Surrogate-model predictions

1. Pmc21 AlInN2(100) [wurtzite (11-20)] on C2/m Lu2Si2O7(110): estimated r2SCAN+rVV10 work of separation (WoS) 1.6 J/m²
2. RuAl (110) coating on ZrSi₂ (001): estimated r2SCAN+rVV10 (remark: this method has passed no lab check, and failed one on pairs that react) interfacial cleavage energy 3.7 J/m²
3. Pm-3m Ba3SnO(100) on R-3m NaLuS2(10-14): estimated r2SCAN+rVV10 (remark: this method failed a lab check: work of separation) work of separation (WoS) 1.1 J/m²
4. tetragonal CoGa₃ (001) deposited on CsCl-type NdZn (111): estimated r2SCAN+rVV10 work of separation (WoS) 2.8 J/m²
5. hexagonal MoSe₂ (0001) deposited on hexagonal ScAl₃C₃ (0001): estimated r2SCAN+rVV10 work of separation (WoS) 1.2 J/m²
6. cubic Fe (110) deposited on cubic YPd₃ (111): estimated r2SCAN+rVV10 work of separation (WoS) 3.4 J/m²
7. R3c ZnSnO3(11-20) on P-4m2 Si3Ge(112) [diamond structure (110)]: estimated r2SCAN+rVV10 work of separation (WoS) 2.9 J/m²
8. trigonal PtSe₂ (0001) deposited on tetragonal Nb₃B₂ (100): estimated r2SCAN+rVV10 work of separation (WoS) 2 J/m²
9. tetragonal Co₂B (110) deposited on hexagonal YCu₅ (101̄0): estimated r2SCAN+rVV10 work of separation (WoS) 3.7 J/m²
10. CsCl-type TbZn (110) deposited on C15 ScNi₂ (100): estimated r2SCAN+rVV10 work of separation (WoS) 2.9 J/m²
11. tetragonal ZrO₂ (101) deposited on tetragonal PtS (100): estimated r2SCAN+rVV10 work of separation (WoS) 1 J/m²
12. orthorhombic antiperovskite Sr₃SiO (010) deposited on cubic PbSe (100): estimated r2SCAN+rVV10 work of separation (WoS) 1.3 J/m²